Crystal & Method & Remark & Static dielectric constant \\
\hline
melt-quenched amorphous Si$_{19.2}$Te$_{11.8}$Al$_{4.6}$O$_{55.4}$N$_9$ & ML-r2SCAN meta-GGA & a learned potential made the glass & 8.1 \\
melt-quenched amorphous hafnium aluminum lanthanum oxide (Hf$_{0.65}$Al$_{0.2}$La$_{0.15}$O$_{1.825}$) & ML-r2SCAN meta-GGA & a learned potential made the glass & 18.2 \\
amorphous Nb63B37 oxide & ML-r2SCAN meta-GGA & a learned potential made the glass & 14.9 \\
melt-quenched amorphous Mg$_3$C$_2$ (2.342 g/cm3) & ML-r2SCAN meta-GGA & a learned potential made the glass & 13.7 \\
melt-quenched amorphous Si-Se-As (30 at.% Se and 29 at.% As, balance Si) & ML-r2SCAN meta-GGA & a learned potential made the glass & 9.9 \\
amorphous Y51Si49 oxynitride with 62% N & ML-r2SCAN meta-GGA & a learned potential made the glass & 15.4 \\
amorphous Te66Y19Zr15 oxide & ML-r2SCAN meta-GGA & a learned potential made the glass & 18.0 \\
melt-quenched amorphous zinc tungsten niobium germanium oxide (Zn$_{0.44}$W$_{0.27}$Nb$_{0.19}$Ge$_{0.1}$O$_{1.925}$) & ML-r2SCAN meta-GGA & a learned potential made the glass & 12.8 \\
melt-quenched amorphous Al$_{22.3}$Si$_{11.8}$B$_8$O$_{35.3}$N$_{22.6}$ & ML-r2SCAN meta-GGA & a learned potential made the glass & 7.6 \\
amorphous Ti72N28 oxide & ML-r2SCAN meta-GGA & a learned potential made the glass & 25.6 \\
amorphous Ag19S68Mg13 & ML-r2SCAN meta-GGA & a learned potential made the glass & 13.1 \\
melt-quenched amorphous hafnium strontium aluminum oxide (Hf$_{0.68}$Sr$_{0.2}$Al$_{0.12}$O$_{1.74}$) & ML-r2SCAN meta-GGA & a learned potential made the glass & 16.1 \\
melt-quenched amorphous Si:H (26 at.% H, 2.495 g/cm3) & ML-r2SCAN meta-GGA & a learned potential made the glass & 16.2 \\
melt-quenched amorphous Si$_{0.869}$C$_{0.06}$N$_{0.071}$:H (16 at.% H, 2.205 g/cm3) & ML-r2SCAN meta-GGA & a learned potential made the glass & 14.8 \\
melt-quenched amorphous Si$_{29.7}$Al$_7$O$_{50.7}$N$_{12.7}$ & ML-r2SCAN meta-GGA & a learned potential made the glass & 5.28 \\
melt-quenched amorphous Nb-Hf-O (cation ratio Nb:Hf = 78:22) & ML-r2SCAN meta-GGA & a learned potential made the glass & 21.4 \\
melt-quenched amorphous Si$_{30.7}$La$_{7.1}$Ta$_{1.6}$O$_{30.3}$N$_{30.3}$ & ML-r2SCAN meta-GGA & a learned potential made the glass & 10.8 \\
amorphous Sn79Mg15Se6 oxide & ML-r2SCAN meta-GGA & a learned potential made the glass & 13.9 \\
amorphous Al48B32Ti20 oxide & ML-r2SCAN meta-GGA & a learned potential made the glass & 8.9 \\
melt-quenched amorphous Ge-Se-As-Sb (23 at.% Se, 20 at.% As and 10 at.% Sb, balance Ge) & ML-r2SCAN meta-GGA & a learned potential made the glass & 23.1 \\
melt-quenched amorphous Si:H (56 at.% H, 1.983 g/cm3) & ML-r2SCAN meta-GGA & a learned potential made the glass & 9.3 \\
melt-quenched amorphous aluminum calcium silicon oxide (Al$_{0.62}$Ca$_{0.22}$Si$_{0.16}$O$_{1.47}$) & ML-r2SCAN meta-GGA & a learned potential made the glass & 8.4 \\
melt-quenched amorphous zirconium germanium tellurium niobium oxide (Zr$_{0.42}$Ge$_{0.33}$Te$_{0.17}$Nb$_{0.08}$O$_{2.04}$) & ML-r2SCAN meta-GGA & a learned potential made the glass & 15.1 \\
amorphous Al47Ti38Zn15 oxide & ML-r2SCAN meta-GGA & a learned potential made the glass & 15.9 \\
melt-quenched amorphous aluminum silicon hafnium tantalum oxide (Al$_{0.58}$Si$_{0.18}$Hf$_{0.13}$Ta$_{0.11}$O$_{1.765}$) & ML-r2SCAN meta-GGA & a learned potential made the glass & 9.5 \\
melt-quenched amorphous Se-Ge-S (21 at.% Ge and 18 at.% S, balance Se) & ML-r2SCAN meta-GGA & a learned potential made the glass & 7.00 \\
melt-quenched amorphous Hf-B-Nb-O (cation ratio Hf:B:Nb = 78:18:4) & ML-r2SCAN meta-GGA & a learned potential made the glass & 16.7 \\
melt-quenched amorphous Te-Se-Ge (35 at.% Se and 11 at.% Ge, balance Te) & ML-r2SCAN meta-GGA & a learned potential made the glass & 22.0 \\
melt-quenched amorphous Se-Zr-Si (24 at.% Zr and 23 at.% Si, balance Se) & ML-r2SCAN meta-GGA & a learned potential made the glass & 12.9 \\
amorphous La54Hf36Zr10 oxide & ML-r2SCAN meta-GGA & a learned potential made the glass & 23.2 \\
melt-quenched amorphous Se-Ge-S (36 at.% Ge and 21 at.% S, balance Se) & ML-r2SCAN meta-GGA & a learned potential made the glass & 8.7 \\
amorphous Si76N24 at 2.583 g/cm³ & ML-r2SCAN meta-GGA & a learned potential made the glass & 15.9 \\